Machine-learning estimates for real and hypothetical materials.

ML-HSE06 + SOC run on AlGaAs (87.5% Al)/InGaAs (25% In) heterojunction, coherently strained to (001)-oriented Si₀.₆₂₅Ge₀.₃₇₅ (remark: this method failed a lab check) finished: valence band lineup (first layer measured from the second layer) = -0.6 eV
ML-HSE06 + SOC run on indium arsenide/InGaSb (93.75% In) heterojunction, coherently strained to (001)-oriented Al₀.₇₅Ga₀.₂₅Sb (remark: this method failed a lab check) finished: valence band lineup (first layer measured from the second layer) = -0.8 eV
ML-HSE06 + SOC run on GaAsSb (62.5% Sb)/Zn₀.₈₁₂₅Cd₀.₁₈₇₅S₀.₇₅Te₀.₂₅ heterojunction, coherently strained to (001)-oriented GaAs (remark: this method failed a lab check) finished: valence band lineup (first layer measured from the second layer) = 1.5 eV
ML-HSE06 + SOC run on GaAsP (68.75% P)/In₀.₂₅Al₀.₇₅As₀.₇₅P₀.₂₅ heterojunction, coherently strained to (110)-oriented GaAs (remark: this method failed a lab check) finished: valence band lineup (first layer measured from the second layer) = 0.2 eV
ML-HSE06 + SOC run on ZnMgS (18.75% Zn)/germanium heterojunction, coherently strained to (001)-oriented Si₀.₂₅Ge₀.₇₅ (remark: this method failed a lab check) finished: valence band lineup (first layer measured from the second layer) = -2.4 eV
ML-HSE06 + SOC run on AlPSb (75% Sb)/In₀.₀₆₂₅Ga₀.₉₃₇₅P₀.₆₈₇₅Sb₀.₃₁₂₅ heterojunction, coherently strained to (001)-oriented InAs (remark: this method failed a lab check) finished: valence band lineup (first layer measured from the second layer) = -0.3 eV
ML-HSE06 + SOC run on silicon/Si₀.₆₂₅Ge₀.₂₅Sn₀.₁₂₅ heterojunction, coherently strained to (001)-oriented Ge (remark: this method failed a lab check) finished: valence band lineup (first layer measured from the second layer) = -0.2 eV
ML-HSE06 + SOC run on In0.5625Al0.4375As/AlAs0.0625Sb0.9375 on GaSb(001) (remark: this method failed a lab check) finished: valence band lineup (first layer measured from the second layer) = -0.3 eV
ML-HSE06 + SOC run on In0.9375Ga0.0625P/InAs0.25P0.75 on GaSb(001) (remark: this method failed a lab check) finished: valence band lineup (first layer measured from the second layer) = 0.0 eV
ML-HSE06 + SOC run on aluminum antimonide/ZnMgSe (43.75% Zn) heterojunction, coherently strained to (001)-oriented InP (remark: this method failed a lab check) finished: valence band lineup (first layer measured from the second layer) = 2.0 eV
ML-HSE06 + SOC run on SiGe (37.5% Ge)/SiGe (68.75% Ge) heterojunction, coherently strained to (001)-oriented Si₀.₇₅Ge₀.₂₅ (remark: this method failed a lab check) finished: valence band lineup (first layer measured from the second layer) = -0.3 eV
ML-HSE06 + SOC run on GaAs0.9375P0.0625/GaAs0.5625Sb0.4375 on AlP(001) (remark: this method failed a lab check) finished: valence band lineup (first layer measured from the second layer) = -0.7 eV
ML-HSE06 + SOC run on Al₀.₈₁₂₅Ga₀.₁₈₇₅As₀.₄₃₇₅P₀.₅₆₂₅/AlGaP (25% Al) heterojunction, coherently strained to (001)-oriented GaAs (remark: this method failed a lab check) finished: valence band lineup (first layer measured from the second layer) = -0.2 eV
ML-HSE06 + SOC run on GaAs0.625P0.375/AlAs0.6875P0.3125 on In0.1875Al0.8125As(001) (remark: this method failed a lab check) finished: valence band lineup (first layer measured from the second layer) = 0.6 eV
ML-HSE06 + SOC run on InAsP (62.5% P)/aluminum antimonide heterojunction, coherently strained to (110)-oriented Hg₀.₀₆₂₅Cd₀.₉₃₇₅Se (remark: this method failed a lab check) finished: valence band lineup (first layer measured from the second layer) = -0.4 eV
ML-HSE06 + SOC run on In₀.₆₈₇₅Ga₀.₃₁₂₅As₀.₀₆₂₅P₀.₉₃₇₅/HgZnS (68.75% Hg) heterojunction, coherently strained to (001)-oriented Al₀.₅₆₂₅Ga₀.₄₃₇₅As₀.₂₅Sb₀.₇₅ (remark: this method failed a lab check) finished: valence band lineup (first layer measured from the second layer) = 0.3 eV